Surrogate-model predictions

Within ML-predicted HSE06, the C_O-Co_i complex in baddeleyite-type HfO2 is found to have an equilibrium binding energy at the host's own trapped hole's level of -3.38 eV.